Estimates, from a fitted model

For each compound: ML-estimated total thermal conductivity [W/(m K)]; ML-estimated bulk modulus [GPa]
Ce3AlN0.855C0.095 = 3.56 67
MgRh6Co4 = 46.3 200
Mg2.85Co0.15AsN = 3.49 90
AlNaO8Ti3 = 2.44 130
KAg5Te3 = 0.210 36
Ge3VP4 = 10.7 59
ErZn3Ge3Sb6P = 1.62 62
Cd0.98Zn0.02Cr2S4 = 4.15 100
AgRbCl2 = 0.57 24
Fe2GeSe = 6.4 67
Tb2Co10.8Ni1.2As7 = 1.88 150
CoTe4O11 = 3.23 75
Cd0.9Mn0.1GeAs2 = 3.51 69
NaAl4SO3F9 = 3.23 80
Mn0.75Ge0.25PSe3 = 3.17 32
Fddd Pd2Ru = 69 230
Mo0.75Cr0.25As2 = 5.4 160
Cu0.5Ni0.5O = 10.9 150
P2Au = 2.69 90
R-3 Al6TeO12 = 9.3 230
C2/m La4Ti(SeO)4 = 1.51 76
Ce(AlS2)3 = 1.39 52
TeNiAs = 22.8 90
RbAg2I3 = 0.164 11